Estimates for ideal, clean interfaces

According to ML-estimated r2SCAN+rVV10, P63/mmc PtSb(10-11) on R-3m LiRhO2(10-14) (remark: this method failed a lab check: work of separation) has an interfacial work of separation of 1.54 J m⁻².
At the ML-estimated r2SCAN+rVV10 level, a Ti₅Te₄(110) [I4/m]/BaTiF₆(101̄0) [R3̄m] junction (remark: this method failed a lab check: work of separation) shows an interfacial work of separation of 0.43 J m⁻².
According to ML-estimated r2SCAN+rVV10, a MgAg(111) [Pm3̄m]/LaZn₅(0001) [P6/mmm] junction has an interfacial work of separation of 2.35 J m⁻².
According to ML-estimated r2SCAN+rVV10, a NbAs(001) [I4₁md]/ZnO₂H₂(101) [P2₁2₁2₁] junction (remark: this method failed a lab check: work of separation) has an interfacial work of separation of 1.62 J m⁻².
According to ML-estimated r2SCAN+rVV10, a LaSb₅O₁₂(101̄4) [R3̄m]/Rb₂PbCl₆(110) [Fm3̄m] junction has an interfacial work of separation of 0.37 J m⁻².
According to ML-estimated r2SCAN+rVV10, P-3m1 SrZn2As2(0001) on P-3m1 Er2O2Se(0001) has an interfacial work of separation of 0.83 J m⁻².
According to ML-estimated r2SCAN+rVV10, a Sr(0001) [P6₃/mmc]/Ga₂O₃(0001) [R3̄c] junction (remark: this method failed a lab check: work of separation) has an interfacial work of separation of 2.52 J m⁻².
At the ML-estimated r2SCAN+rVV10 level, R-3m PtCoO2(0001) on P42/mnm MgF2(110) (remark: this method failed a lab check: work of separation) shows an interfacial work of separation of 1.27 J m⁻².
According to ML-estimated r2SCAN+rVV10, a Nb₃Si₂(110) [P4/mbm]/YGe(111) [Cmcm] junction has an interfacial work of separation of 2.99 J m⁻².
At the ML-estimated r2SCAN+rVV10 level, an AlSb(110) [F4̄3m]/AgGaTe₂(101) [I4̄2d] junction shows an interfacial work of separation of 0.73 J m⁻².
According to ML-estimated r2SCAN+rVV10, an Ag(100) [Fm3̄m]/RbErS₂(101̄4) [R3̄m] junction (remark: this method failed a lab check: work of separation) has an interfacial work of separation of 0.79 J m⁻².
According to ML-estimated r2SCAN+rVV10, a CaAg(001) [Cmcm]/BiFeO₃(112̄0) [R3c] junction (remark: this method failed a lab check: work of separation) has an interfacial work of separation of 2.28 J m⁻².
At the ML-estimated r2SCAN+rVV10 level, a TaO₂(100) [P4₂/mnm]/NbAs₂(101̄) [C2/m] junction shows an interfacial work of separation of 0.73 J m⁻².
At the ML-estimated r2SCAN+rVV10 level, Ce(001) deposited on Si₂N₂O(110) (remark: this method failed its lab check) shows an interfacial work of separation of 2.52 J m⁻².
At the ML-estimated r2SCAN+rVV10 level, a TaAs₂(101̄) [C2/m]/Nb₃B₂(110) [P4/mbm] junction shows an interfacial work of separation of 3.93 J m⁻².
According to ML-estimated r2SCAN+rVV10, Pm-3m LaPb3(111) on P4/mmm FePt(101) has an interfacial work of separation of 2.4 J m⁻².
At the ML-estimated r2SCAN+rVV10 level, a FeCo(110) [Pm3̄m]/RbPrSe₂(101̄4) [R3̄m] junction (remark: this method failed a lab check: work of separation) shows an interfacial work of separation of 1.39 J m⁻².
According to ML-estimated r2SCAN+rVV10, Pb(001) deposited on AlF₃(101̄0) (remark: this method failed a lab check: a work of adhesion's change between two substrates) has an interfacial work of separation of 0.22 J m⁻².
At the ML-estimated r2SCAN+rVV10 level, a Sn(101) [I4₁/amd]/BaZnOS(110) [Cmcm] junction (remark: this method failed a lab check: work of separation) shows an interfacial work of separation of 1.02 J m⁻².
At the ML-estimated r2SCAN+rVV10 level, a TlCl(100) [Pm3̄m]/GaN(112̄0) [P6₃mc] junction shows an interfacial work of separation of 0.48 J m⁻².
According to ML-estimated r2SCAN+rVV10, a MoB₂(101̄4) [R3̄m]/Ag₂F(011̄1) [P3̄m1] junction has an interfacial work of separation of 1.91 J m⁻².
At the ML-estimated r2SCAN+rVV10 level, P63/mmc TaS2(0001) on P4/mbm Hf3Ge2(110) shows an interfacial work of separation of 2 J m⁻².
At the ML-estimated r2SCAN+rVV10 level, F-43m ZnTe(110) on Fm-3m ScN(100) shows an interfacial work of separation of 0.47 J m⁻².
According to ML-estimated r2SCAN+rVV10, a PbF₂(110) [Fm3̄m]/SrP(101̄0) [P6̄2m] junction has an interfacial work of separation of 1.51 J m⁻².
At the ML-estimated r2SCAN+rVV10 level, a CoGa₃(001) [P4₂/mnm]/PbCl₂(100) [Pnma] junction (remark: this method failed a lab check: work of separation) shows an interfacial work of separation of 0.85 J m⁻².
According to ML-estimated r2SCAN+rVV10, a ZrB₁₂(110) [Fm3̄m]/TaB₂(101̄1) [P6/mmm] junction has an interfacial work of separation of 3.09 J m⁻².
According to ML-estimated r2SCAN+rVV10, a MoGe₂(001) [Pnma]/ThRh₃(100) [Pm3̄m] junction has an interfacial work of separation of 4.42 J m⁻².
At the ML-estimated r2SCAN+rVV10 level, a LaNi₂(100) [Fd3̄m]/LaCu₂(101̄1) [P6/mmm] junction shows an interfacial work of separation of 2.45 J m⁻².
According to ML-estimated r2SCAN+rVV10, a BaPd(010) [Cmcm]/LaAsTe(101) [Pnma] junction (remark: this method failed a lab check: work of separation) has an interfacial work of separation of 0.82 J m⁻².
At the ML-estimated r2SCAN+rVV10 level, a Co₂FeAl(110) [Fm3̄m]/Cu(100) [Fm3̄m] junction shows an interfacial work of separation of 3.48 J m⁻².
According to ML-estimated r2SCAN+rVV10, AgMg(110) on PtSi(011) (MnP structure) (remark: this method has passed no lab check, and failed one on pairs that react) has an interfacial work of separation of 2.24 J m⁻².
At the ML-estimated r2SCAN+rVV10 level, P63/mmc Hf(0001) on F-43m InP(111)A (remark: this method failed a lab check: work of separation) shows an interfacial work of separation of 2.89 J m⁻².